A (010) slab of Cd₆Te₅S (Cm) was studied in ML-DFT (r2SCAN), where its ionization potential equals 5.66 eV.

A (001) slab of Co₂NiSbO₄ (I4̄2m) was studied in ML-DFT (r2SCAN), where its ionization potential equals 4.66 eV.

Within ML-DFT (r2SCAN), a (102) slab of Nd₂O₂Te (I4/mmm) (remark: 4f levels left out) is found to have an ionization potential of 3.60 eV.

Within ML-DFT (r2SCAN), a (010) slab of Ca₁₀Sn₂Pb₃O₅ (P1) is found to have an ionization potential of 2.82 eV.

A (001) slab of Sr₂CdF₆ (I4/mmm) was studied in ML-r2SCAN+rVV10, where its ionization potential equals 8.10 eV.

The (100) surface of Be2ReO(OH)N2 (Fd-3m) was studied in ML-r2SCAN+rVV10, where its ionization potential equals 4.73 eV.

The (010) surface of Si2Sn3Te4Pb3O6 (P21) was studied in ML-r2SCAN+rVV10, where its ionization potential equals 4.73 eV.

The (110) surface of Mg2PtO4 (I-42d) was studied in ML-DFT (r2SCAN), where its ionization potential equals 5.67 eV.

The (100) surface of Ba2Pd2O3 (C2/m) was studied in ML-DFT (r2SCAN), where its ionization potential equals 2.38 eV.

Within ML-r2SCAN+U+rVV10, a (101̄8) slab of ZnV₃Cl₈ (P3̄m1) is found to have an ionization potential of 5.52 eV.

A (101̄1) slab of RbAg₂F₃ (P3̄m1) was studied in ML-DFT (r2SCAN), where its ionization potential equals 5.11 eV.

A (112̄0) slab of CsSnSb (P3m1) was studied in ML-DFT (r2SCAN), where its ionization potential equals 3.13 eV.

A (112̄) slab of Sr₄Tb₇SmTe₁₆ (P1̄) was studied in ML-DFT (r2SCAN) (remark: 4f levels left out), where its ionization potential equals 5.14 eV.

A (001) slab of SrVSe₃ (P2₁) was studied in ML-r2SCAN+D4, where its ionization potential equals 4.49 eV.

A (001) slab of Gd₆Zr₆GaRuO₂₅ (Pm) was studied in ML-DFT (r2SCAN), where its ionization potential equals 5.85 eV.

Within ML-DFT (r2SCAN), a (010) slab of Ra₅Fe₆O₁₄ (Cmc2₁) is found to have an ionization potential of 3.55 eV.

Within ML-r2SCAN+rVV10, the (010) surface of Sr2CaMg12O15 (Cc) is found to have an ionization potential of 4.41 eV.

Within ML-DFT (r2SCAN), a (010) slab of K₂PbRh₂O₆ (C2/m) is found to have an ionization potential of 3.18 eV.

A (110) slab of C₄H₅NO₂S₂ (P2₁2₁2₁) was studied in ML-DFT (r2SCAN), where its ionization potential equals 5.79 eV.

A (101̄4) slab of Sr₂NBr (R3̄m) was studied in ML-r2SCAN+rVV10, where its ionization potential equals 3.19 eV.

The (010) surface of BaCdLa4O8 (Pmc21) was studied in ML-DFT (r2SCAN), where its ionization potential equals 4.85 eV.

A (010) slab of BaGd₂NiO₅ (Immm) was studied in ML-r2SCAN+U+rVV10, where its ionization potential equals 5.49 eV.

A (102) slab of HgMg₃Se₄ (I4̄2m) was studied in ML-r2SCAN+rVV10, where its ionization potential equals 6.24 eV.

Within ML-DFT (r2SCAN), a (001) slab of BiOF (P4/nmm) is found to have an ionization potential of 6.97 eV.

Within ML-r2SCAN+U, a (110) slab of Ba₂MnF₇ (I4cm) is found to have an ionization potential of 6.23 eV.

A (100) slab of In₂GaAlP₄ (I4̄) was studied in ML-r2SCAN+rVV10, where its ionization potential equals 5.51 eV.

The (112) surface of La2MoO6 (P21/c) was studied in ML-DFT (r2SCAN), where its ionization potential equals 6.32 eV.

A (011̄2) slab of MgNi₂S₃ (R3̄) was studied in ML-DFT (r2SCAN), where its ionization potential equals 5.55 eV.

Within ML-r2SCAN+rVV10, a (010) slab of K₃InSb₂ (P2₁/c) is found to have an ionization potential of 2.79 eV.

Within ML-DFT (r2SCAN), a (101) slab of Ta₂Fe₃AlSb (Pnma) is found to have an ionization potential of 4.32 eV.

Within ML-r2SCAN+rVV10, a (001) slab of LaPSe₄ (P1̄) is found to have an ionization potential of 6.18 eV.

A (110) slab of NiAs₂O₄ (P4₂/mbc) was studied in ML-r2SCAN+U, where its ionization potential equals 6.33 eV.